| crystal | space group | case | method | remark | ionization energy [eV] |
|---|---|---|---|---|---|
| Al2BaSe4(011) | Cccm | - | ML-r²SCAN | - | 6.30 |
| RhSbTe(100) | P2_13 | - | ML-r2SCAN+rVV10 | - | 4.94 |
| AgSb2W2O6F11 | P2/c | (110) surface | ML-r2SCAN+rVV10 | - | 8.15 |
| CaO2Sr(100) | I4_1/amd | - | ML-r²SCAN | - | 3.83 |
| boron sulfide(0001) | R-3m | - | ML-r2SCAN+D4 | - | 6.06 |
| CuEr3GeS7(10-10) | P6_3 | - | ML-r2SCAN+rVV10 | 4f levels left out | 5.81 |
| F7ScZr(001) | P2_1 | - | ML-r²SCAN | - | 10.27 |
| CdIn2MgSe4Te3(012) | P-1 | - | ML-r²SCAN | - | 5.52 |
| Mg4HfN4 | P-1 | (111) surface | ML-r²SCAN | - | 3.81 |
| Y8GeSi7O28 | Cm | (221) surface | ML-r²SCAN | - | 6.45 |
| Rb5Pr2Sc3O10 | Cmcm | (011) surface | ML-r2SCAN+rVV10 | 4f levels left out | 3.69 |
| Cl6Nb2Zr(100) | P-1 | - | ML-r2SCAN+rVV10 | - | 5.00 |